Task: estimate the ML-r2SCAN+rVV10 result for Cu3TaS4 (copper tantalum sulfide) (space group P-43m).
Answer: total magnetic moment per atom 0.000 μ_B/atom

Task: estimate the ML-r2SCAN+U result for Cs2SrMnBr6 (space group P-3m1).
Answer: energy of the next same-spin conduction band above the lowest conduction band 0.03 eV

Task: estimate the ML-r2SCAN result for LaZrIr2Mg (space group I-4m2).
Answer: 700–1350 nm absorption cross section per volume of a sphere in water in the small-particle limit 5.68 μm²/μm³

Q: What does ML-r2SCAN give for V18Si2Ni3Sn5Ge4 (space group P1)?
A: The elastic anisotropy index Aᵁ is 0.114.

Task: estimate the ML-r2SCAN result for a neutral missing Rh atom in ErRh3Ga (space group Pm-3m) (rhodium chemical potential at its upper limit).
Answer: formation energy before relaxation 1.30 eV

Task: estimate the ML-r2SCAN result for HfAg2Zn3 (space group P6/mmm).
Answer: imaginary part of the interband dielectric function at 2 eV 14.8

Task: estimate the ML-HSEsol result for LiCuF4 (space group I-4).
Answer: V/N 11.8 Å3/atom

Q: What does ML-r2SCAN give for Ca3Ir(CN)3 (space group P63/m) (300 K)?
A: The median τ of heat-carrying phonons is 7.1 ps.

Task: estimate the ML-r2SCAN result for Pt6MnSi (space group Pm-3).
Answer: Poisson ratio (ν) 0.356

Task: estimate the ML-r2SCAN result for La2Ir3CuAl4 (space group P-4m2).
Answer: ħω_p (intraband, unscreened) 4.06 eV

Q: What does ML-r2SCAN with HSE06 band edges give for interstitial S in La3InS6 (space group R-3) (remark: further charges may be stable)?
A: The donor level (+1/0) below Ec is 2.36 eV.

Task: estimate the ML-r2SCAN result for Ag2AuSn4 (space group C2/m).
Answer: total DOS at the Fermi energy calculated with SOC 0.363 per eV per atom